# Values estimated by a neural network for real and hypothetical materials

Formula, Symmetry, Functional, "vF,rms [×10⁵ m/s]"
tetragonal intermetallic Y4Mg5ZnAu, No. 123, ML-r2SCAN, 3.6
orthorhombic yttrium platinum aluminum boride Y2Pt3AlB4, No. 58, ML-r2SCAN, 4.2
monoclinic zirconium aluminum germanide Zr2AlGe, No. 11, ML-r2SCAN, 4.6
tetragonal zinc platinum silicide ZnPt7Si2, No. 139, ML-r2SCAN, 4.9
monoclinic intermetallic Mg6GaIn5, No. 10, ML-r2SCAN, 13
tetragonal strontium tin telluride Sr10Sn4Te3, No. 139, ML-r2SCAN+rVV10, 2.9
tetragonal intermetallic LaRhIn5, No. 123, ML-r2SCAN, 8
rhombohedral silver iron germanide AgFe6Ge4, No. 166, ML-r2SCAN, 2.5